Estimates, from a fitted model

Columns: ML-estimated fundamental gap [eV]; ML-estimated formation enthalpy [eV atom⁻¹]; ML-estimated zero-frequency dielectric constant; ML-estimated thermal conductivity λ [W m⁻¹ K⁻¹]; ML-estimated melting point T_m [kelvin]
RbEuSeS 1.66 -1.9 9.6 1.7 1405
Na2HfSe3 2.30 -1.5 17.3 1.4 1321
Sr2Ca0.8Ba0.2MoO6 2.72 -2.9 20.6 2.1 2227
NaSc(IO3)4 4.41 -1.0 12.2 1.1 836
CaCe2S3.85Se0.15 2.21 -2.4 17.2 1.4 2005
Al0.9Ga0.1N0.92Sb0.08 3.73 -1.4 10.2 13 2138
Hg0.91Cd0.09Se 0.58 -0.26 23.9 0.8 995
Ce4InAsS9 1.98 -1.8 16.5 0.9 1600